Predictions of a model fitted to DFT for possibly hypothetical materials (not simulated directly)

the AgMo/zirconia interface was studied in ML-r²SCAN (remark: a learned potential made the glass; this method failed a lab check), where its WF_eff equals 3.94 eV.

Within ML-r²SCAN, monoclinic Sc4AgAl (#12) is found to have a predicted bandgap of 0.00 eV.

Within ML-HSE06 + spin-orbit coupling, the Ga0.4375Al0.5625P–aluminum antimonide heterointerface, strained to GaAs (001) (remark: this method failed a lab check) is found to have a conduction band offset (AlSb relative to Al0.5625Ga0.4375P) of 0.05 eV.

orthorhombic SmMnSn8Ir3 (#55) was studied in ML-r²SCAN, where its G equals 54 GPa.

Within ML-r2SCAN+rVV10 with HSE06 band edges, tetragonal magnesium fluoride (101) with a rhombohedral NaTmS2 (10-14) overlayer, lattice match 2 (remark: 4f levels left out) is found to have a valence band offset (NaTmS2 relative to MgF2) of 4.70 eV.

Within ML-r²SCAN, cubic MnCr2Se2S2 (#216) is found to have a G of 33.8 GPa.

La4MgHf3O13 (P63) was studied in ML-r²SCAN (remark: without LO-TO splitting), where its highest-frequency Γ mode without LO–TO splitting equals 741 1/cm.

The (010) surface of BaCdS2 (P21/c) was studied in ML-r2SCAN+rVV10, where its ionization potential equals 5.00 eV.

Within ML-r²SCAN, Ni2Ge on AlGaSb2(001) is found to have an interfacial energy γ of 0.79 J m⁻².

Within ML-r²SCAN, the tetragonal TiRhPtAl7 (102) surface (#139) is found to have a surface energy σ of 1.59 J m⁻².

Within ML-r²SCAN, orthorhombic Mg2Ta3Zn7Cu6Pd4 (#65) is found to have a G of 53 GPa.

Within ML-r²SCAN, tetragonal spinel Mn2MgO4 is found to have a low-frequency dielectric constant of 10.6.

the orthorhombic LaAuO3 (100) surface (#57) (from the bulk band edges) was studied in ML-r²SCAN, where its ionization potential equals 5.28 eV.

the monoclinic InSn2 (021) surface (#12) was studied in ML-r²SCAN, where its work function equals 4.08 eV.

Within ML-r2SCAN+rVV10 with HSE06 band edges, orthorhombic iron diselenide (101) with a cubic aluminum phosphide (100) overlayer is found to have a valence band offset (AlP relative to FeSe2) of -0.66 eV.

Within ML-r²SCAN, the crystalline Ta3TiN4/zirconia interface (remark: a learned potential made the glass; this method failed a lab check) is found to have a WF_eff of 3.97 eV.

Within ML-r²SCAN, amorphous Ni94Li6 oxynitride with 34% N (remark: a learned potential made the glass) is found to have a low-frequency dielectric constant of 14.3.

Within ML-r2SCAN+rVV10 with HSE06 band edges, orthorhombic hafnium monosilicide (001) on a spinel zinc chromite (100) substrate (remark: this method failed a lab check) is found to have an electron barrier height of 1.91 eV.

amorphous W66Ta34 oxide was studied in ML-r²SCAN (remark: a learned potential made the glass), where its low-frequency dielectric constant equals 13.7.

Within ML-HSE06 + spin-orbit coupling, the Ge0.90625Si0.09375–Ge0.96875Si0.03125 heterointerface, strained to In0.125Al0.875As (001) (remark: this method failed a lab check) is found to have a conduction band offset (Si0.03125Ge0.96875 relative to Si0.09375Ge0.90625) of -0.01 eV.

Within ML-r²SCAN, monoclinic BaGa2As2 (#14) is found to have an electron band mass of 0.56 m_0.

tetragonal Th2N2Te (#137) was studied in ML-G0W0 with spin-orbit coupling, where its predicted bandgap equals 2.53 eV.

Within ML-HSE06 + spin-orbit coupling, the ZnTe0.5S0.5–silicon heterointerface, strained to GaAs (110) (remark: this method failed a lab check) is found to have a conduction band offset (Si relative to ZnS0.5Te0.5) of -0.64 eV.

Within ML-r2SCAN+rVV10, the (102) surface of HgBe3Se4 (I-42m) is found to have a surface energy σ of 0.53 J m⁻².

Within ML-r²SCAN, a neutral missing Li atom (VLi) in orthorhombic LiB2C2 (#58) (Li-rich chemical potentials) is found to have a ΔE_f of 2.38 eV.

the β-Ga2O3 (010)/ScPt3 interface was studied in ML-r²SCAN, where its interfacial energy γ equals 0.80 J m⁻².

Within ML-r2SCAN, quasi-harmonic to first order, monoclinic Cd3InCu2BTe9Cl4 (#15) is found to have an average linear CTE at 300 K (r2SCAN) of 16.9 ×10⁻⁶ K⁻¹.

Within ML-r²SCAN, rhombohedral BaNb3Ir5Pt6 (#160) is found to have a free-carrier plasma frequency of 2.98 eV.

W vacancy migration in trigonal GeW2TeSe4 (#143) (ion charge: 2, path: the easiest) was studied in ML-r2SCAN+rVV10 on a learned potential's paths, where its diffusion barrier equals 2.33 eV.

Within ML-r²SCAN, the orthorhombic GeRe2O6 (100) surface (#60) is found to have a surface energy σ of 1.61 J m⁻².

Within ML-r²SCAN, hexagonal La3HgS2 (#194) is found to have a room-temperature resistivity of 104 μΩ cm.

Within ML-r2SCAN+U, triclinic BaAg23ZnCd7F48 (#2) is found to have a ΔH_f of -1.71 eV atom⁻¹.